SrSnC (Cmce) was studied in ML-r2SCAN, where its Debye temperature equals 255 K.

Y₃TiC₄ (Cmmm) was studied in ML-r2SCAN, where its Debye temperature equals 582 K.

Within ML-r2SCAN, NaMoS₂ (P6₃/mmc) is found to have a Debye temperature of 408 K.

Within ML-r2SCAN+rVV10, USbSr (P4/nmm) is found to have a Debye temperature of 202 K.

Within ML-r2SCAN, Ca₃AgAu₃ (Imm2) is found to have a Debye temperature of 178 K.

HfNiC (P-62m) was studied in ML-r2SCAN, where its Debye temperature equals 462 K.

NbPd₈ (I4/mmm) was studied in ML-r2SCAN, where its Debye temperature equals 325 K.

Within ML-r2SCAN+rVV10, PbSn3Bi4 (Cmmm) is found to have a Debye temperature of 157 K.

Ti₄CoBi₂ (I4/mcm) was studied in ML-r2SCAN, where its Debye temperature equals 318 K.

Ta₂WV (Fm-3m) was studied in ML-r2SCAN, where its Debye temperature equals 311 K.

Within ML-r2SCAN, Ta₂WZn₃ (R3) is found to have a Debye temperature of 364 K.

Hf₄Rh₅Ga (P4/mmm) was studied in ML-r2SCAN, where its Debye temperature equals 215 K.

Sc₂NiSn₃ (R-3m) was studied in ML-r2SCAN, where its Debye temperature equals 290 K.

Y₃₀V₂Ge₉Bi₁₀ (Pmc2₁) was studied in ML-r2SCAN+rVV10, where its Debye temperature equals 277 K.

Mg₁₂Al₃Ga₃Ag₉Au₄ (R-3m) was studied in ML-r2SCAN, where its Debye temperature equals 266 K.

Sc₄AlO₃ (P6₃/mmc) was studied in ML-r2SCAN, where its Debye temperature equals 672 K.